Machine-learning estimates, not calculations

{"compound": "Ti6O(0001) (P-31c)/zirconia(110) (Fm-3m) junction", "method": "ML-predicted r²SCAN+rVV10", "remark": "this method failed a lab check: work of separation", "work of separation [J/m²]": 3}
{"compound": "dicobalt boride (101) (I4/mcm)/tungsten mononitride (0001) (P-6m2) junction", "method": "ML-predicted r²SCAN+rVV10", "work of separation [J/m²]": 5.9}
{"compound": "pentamolybdenum trisilicide (110) (I4/mcm)/Nb3Se4(10-10) (P6_3/m) junction", "method": "ML-predicted r²SCAN+rVV10", "work of separation [J/m²]": 1.9}
{"compound": "Fd-3m PrMg2(111) on P21/m Ir4Si5(100)", "method": "ML-predicted r²SCAN+rVV10", "work of separation [J/m²]": 3}
{"compound": "tungsten carbide (10-11) (P-6m2)/diplatinum silicide (112) (I4/mmm) junction", "method": "ML-predicted r²SCAN+rVV10", "work of separation [J/m²]": 3.6}
{"compound": "C2/m Ta2Te3(20-1) on Pbcn W2C(010)", "method": "ML-predicted r²SCAN+rVV10", "work of separation [J/m²]": 1.8}
{"compound": "Ti2AlN(10-10) (P6_3/mmc)/molybdenum diboride (10-11) (R-3m) junction", "method": "ML-predicted r²SCAN+rVV10", "work of separation [J/m²]": 2.9}
{"compound": "Y2BiO2(101) (I4/mmm)/RbErS2(0001) (R-3m) junction", "method": "ML-predicted r²SCAN+rVV10", "remark": "this method failed a lab check: work of separation", "work of separation [J/m²]": 0.9}
{"compound": "I4/mmm Hf3Te2(001) on Pnnm CaCl2(010)", "method": "ML-predicted r²SCAN+rVV10", "remark": "this method failed a lab check: work of separation", "work of separation [J/m²]": 0.2}
{"compound": "cesium lead fluoride (110) (Pm-3m)/Ba3P14(010) (P2_1/c) junction", "method": "ML-predicted r²SCAN+rVV10", "work of separation [J/m²]": 0.6}
{"compound": "gallium(010)/lithium phosphate (110) (lithiophosphate structure)", "method": "ML-predicted r²SCAN+rVV10", "remark": "this method failed a lab check: a work of adhesion's change between two substrates", "work of separation [J/m²]": 0.4}
{"compound": "titanium disilicide (021) (Cmcm)/dinickel germanide (100) (Pnma) junction", "method": "ML-predicted r²SCAN+rVV10", "work of separation [J/m²]": 3}
{"compound": "Mo3B2(100) (P4/mbm)/lanthanum indate (001) (Pnma) junction", "method": "ML-predicted r²SCAN+rVV10", "remark": "this method failed a lab check: work of separation", "work of separation [J/m²]": 2.9}
{"compound": "Nb3B4(101) (Immm)/AuSn(10-11) (P6_3/mmc) junction", "method": "ML-predicted r²SCAN+rVV10", "work of separation [J/m²]": 2.8}
{"compound": "titanium nitride (100) (Fm-3m)/iridium(110) (Fm-3m) junction", "method": "ML-predicted r²SCAN+rVV10", "work of separation [J/m²]": 3.1}
{"compound": "LaMg3(110) (Fm-3m)/Nb3Au(110) (Pm-3n) junction", "method": "ML-predicted r²SCAN+rVV10", "work of separation [J/m²]": 3.2}